| formula | symmetry | method | phonon-limited resistivity at 300 K [μΩ cm] |
|---|---|---|---|
| Dy2Er3S7 (dysprosium erbium sulfide) | C2/m | ML-r2SCAN meta-GGA | 54 |